Estimates, from a fitted model

For each compound: ML-estimated photoelectric threshold [eV]; ML-estimated volume per atom [Å³]; ML-estimated formation enthalpy [eV atom⁻¹]; ML-estimated shear modulus [GPa]; ML-estimated linear expansion coefficient [10⁻⁶/K]
ordered SnI1.6Cl0.4 is 5.89 35.6 -0.62 8.6 29
Ce0.81Eu0.19O1.925 is 6.15 13.51 -3.74 77 11
NbTeH6C2Cl5 is 6.33 17.48 -0.61 5.9 28
BrCCuO is 6.06 19.57 -0.54 8.5 22
HGaRh4O8 is 5.22 10.15 -1.19 70 7.6
CuC3N4F5S is 7.70 13.72 -0.53 7.6 24
Si2O3 is 7.10 14.16 -2.74 31.7 12
Cu1.87Li0.13SnS3 is 5.49 20.2 -0.47 24.8 10
HfPS3 is 6.36 22.2 -1.17 19.3 12
CClPPbS (space group Pnma) is 6.28 22.5 -0.27 12.6 19
As4Ge3 is 5.40 22.9 -0.07 29.9 10
ZnSiSb2 is 5.05 27.0 -0.06 33.2 6.6
Sn0.3Ge0.7Se is 5.18 24.3 -0.34 16.7 14
As10SiSn6Zn is 5.16 24.9 -0.14 28.9 12
CaSiS3 is 6.93 22.6 -1.52 21.4 13
Lu0.4I0.6 is 4.25 35.0 -1.29 12.6 24
Pt3Se8Ta2 is 5.75 21.5 -0.63 22.7 13
As11Er3Ho2Zn9 is 4.66 21.1 -0.80 41.7 12
Ag0.8Na0.2Cl is 7.13 22.2 -0.92 7.7 34
BaH5I3N2Sn is 5.54 22.3 -0.72 7.5 25
Te0.36Se0.64 is 5.65 28.4 -0.03 14.0 28
O3PPd is 6.71 13.60 -1.73 20.0 13
EuHg2P2 is 4.35 23.3 -0.56 28.0 15
LaN4TaZn2 is 5.17 13.96 -0.98 60 8